Values estimated by a neural network for materials that may not exist (not calculations)

## LaRuIrP<sub>2</sub> (space group P4/nmm, no. 129)
ML-r2SCAN meta-GGA results
interband contribution to ε<sub>2</sub> at 0.5 eV: 30.6

## PdPtAgIn (space group Pmmm, no. 47)
ML-r2SCAN meta-GGA results
interband contribution to ε<sub>2</sub> at 0.5 eV: 43.8

## La<sub>7</sub>Zn<sub>4</sub>Cd<sub>3</sub>In<sub>15</sub> (space group Pmm2, no. 25)
ML-r2SCAN+rVV10 results
interband contribution to ε<sub>2</sub> at 0.5 eV: 64

## Co<sub>4</sub>RhAg<sub>3</sub> (space group P4/mmm, no. 123)
ML-r2SCAN meta-GGA results
interband contribution to ε<sub>2</sub> at 0.5 eV: 81

## Sr<sub>2</sub>Au<sub>3</sub>Ga<sub>5</sub> (space group P-4m2, no. 115)
ML-r2SCAN meta-GGA results
interband contribution to ε<sub>2</sub> at 0.5 eV: 68

## ScPt<sub>5</sub> (space group C2/m, no. 12)
ML-r2SCAN meta-GGA results
interband contribution to ε<sub>2</sub> at 0.5 eV: 96

## LuPdSn (space group Pmmm, no. 47)
ML-r2SCAN meta-GGA results
interband contribution to ε<sub>2</sub> at 0.5 eV: 23.6

## Hf<sub>3</sub>MnFeNi<sub>9</sub>P<sub>8</sub> (space group C2/m, no. 12)
ML-r2SCAN meta-GGA results
interband contribution to ε<sub>2</sub> at 0.5 eV: 53

## ZrTaRh (space group P2<sub>1</sub>/m, no. 11)
ML-r2SCAN meta-GGA results
interband contribution to ε<sub>2</sub> at 0.5 eV: 72

## BaTi4Cu3Si8S4 (space group F-43m)
ML-r2SCAN meta-GGA results
interband contribution to ε<sub>2</sub> at 0.5 eV: 24.5

## Y2Rh2Bi (space group C2/c)
ML-r2SCAN+rVV10 results
interband contribution to ε<sub>2</sub> at 0.5 eV: 50

## Ni<sub>7</sub>ZnAs<sub>2</sub> (space group I4/mmm, no. 139)
ML-r2SCAN meta-GGA results
interband contribution to ε<sub>2</sub> at 0.5 eV: 70